Properties predicted by machine learning for possibly hypothetical materials (not simulated directly)

When orthorhombic SrAg2SnS4 (space group I222) is calculated with ML-r²SCAN, the largest shear piezoelectric strain coefficient is 8.1 pC/N.